ML estimates for real and hypothetical materials (not calculations).

Calculations on Cs4Cu2HgO4 [P2/c] with ML-r2SCAN+U yield an estimated energy band gap of 1.94 eV.